Surrogate-model predictions

[ML-r2SCAN+rVV10] calcium(111) on a B-terminated vanadium diboride (0001) substrate (remark: this method has passed no lab check, and failed one on pairs that react): ideal work of separation (W_sep) = 3.3 J m⁻²
[ML-r2SCAN+rVV10] rhenium(10-10)/HfW2(110): separation work = 5.5 J m⁻²
[ML-r2SCAN+rVV10] Pm-3m VRh3(100) on Cmcm Ta3N5(001) (remark: this method failed a lab check: work of separation): separation work = 3.2 J m⁻²
[ML-r2SCAN+rVV10] C2/m TiO(201) on F-43m GaSb(110) (remark: this method failed a lab check: work of separation): separation work = 1.4 J m⁻²
[ML-r2SCAN+rVV10] V3B2(110)/lanthanum fluorosulfide (101) (remark: this method failed a lab check: work of separation): separation work = 2.1 J m⁻²
[ML-r2SCAN+rVV10] Pm-3m LaSn3(111) on P41212 Ti5Si4(100): separation work = 2.3 J m⁻²
[ML-r2SCAN+rVV10] Pm-3n V3Si(100) on Pm-3m ZrRu(100): separation work = 5.5 J m⁻²
[ML-r2SCAN+rVV10] tantalum dioxide (110)/Ir4Si5(001): separation work = 2 J m⁻²
[ML-r2SCAN+rVV10] Nb5Ge3(101)/magnesium germanium nitride (010) (remark: this method failed a lab check: work of separation): separation work = 2.7 J m⁻²
[ML-r2SCAN+rVV10] I-42d CuGaS2(110) on R3m RbIO3(11-20): separation work = 0.5 J m⁻²
[ML-r2SCAN+rVV10] Pt2B(0001)/mercuric fluoride (111) (remark: this method failed a lab check: work of separation): separation work = 1.5 J m⁻²
[ML-r2SCAN+rVV10] YGe(111)/InGaN2(100) [wurtzite (11-20)] (remark: this method failed a lab check: work of separation): separation work = 2.2 J m⁻²
[ML-r2SCAN+rVV10] I-4 Zr3Te(110) on Pm-3m PaIr3(110): separation work = 6 J m⁻²
[ML-r2SCAN+rVV10] zinc(0001) on an yttrium diboride (10−11) substrate (remark: this method has passed no lab check, and failed one on pairs that react): ideal work of separation (W_sep) = 2.1 J m⁻²
[ML-r2SCAN+rVV10] V2GaC(0001)/titanium aluminide (110): separation work = 4.2 J m⁻²
[ML-r2SCAN+rVV10] dimolybdenum carbide (010)/silver metagermanate (010) (remark: this method failed a lab check: work of separation): separation work = 2.9 J m⁻²
[ML-r2SCAN+rVV10] Fm-3m YSe(100) on Pa-3 PtP2(100) (remark: this method failed a lab check: work of separation): separation work = 2.5 J m⁻²
[ML-r2SCAN+rVV10] P63/mcm Zr5Si3(10-10) on P4/mmm TiAl(101): separation work = 3.4 J m⁻²
[ML-r2SCAN+rVV10] P-421m BaSe3(101) on Pnma BiF3(100): separation work = 0.7 J m⁻²
[ML-r2SCAN+rVV10] copper diselenide (101)/Pd13Te3(100): separation work = 1.9 J m⁻²
[ML-r2SCAN+rVV10] nickel germanide (011)/Nb3Au(100): separation work = 3.8 J m⁻²
[ML-r2SCAN+rVV10] Hf3Si2(110)/V2MoO8(010) (remark: this method failed a lab check: work of separation): separation work = 4.7 J m⁻²
[ML-r2SCAN+rVV10] C2/m CuAl(11-2) on P21/m NbSe3(001): separation work = 1.1 J m⁻²
[ML-r2SCAN+rVV10] rhenium(10-10)/cesium lead fluoride (110) (remark: this method failed a lab check: work of separation): separation work = 0.8 J m⁻²
[ML-r2SCAN+rVV10] SrZn2As2(10-11)/calcium chloride (010): separation work = 0.4 J m⁻²
[ML-r2SCAN+rVV10] Fm-3m Ag(110) on P42/mnm MgF2(100) (remark: this method failed a lab check: work of separation): separation work = 0.3 J m⁻²
[ML-r2SCAN+rVV10] F-43m GaAs(110) on F-43m GaN(110): separation work = 1.3 J m⁻²
[ML-r2SCAN+rVV10] zirconium digermanide (010)/Ba3GeO(010) (remark: this method failed a lab check: work of separation): separation work = 1.2 J m⁻²
[ML-r2SCAN+rVV10] TmIn3(111)/nickel antimonide (10-10): separation work = 1.4 J m⁻²
[ML-r2SCAN+rVV10] Ba2ZnN2(110)/Sr3BiN(110): separation work = 0.7 J m⁻²
[ML-r2SCAN+rVV10] niobium diselenide (0001)/aluminum antimonide (111)B (remark: this method failed a lab check: work of separation): separation work = 0.5 J m⁻²
[ML-r2SCAN+rVV10] strontium pyroborate (100)/tricalcium tungstate (001): separation work = 1.1 J m⁻²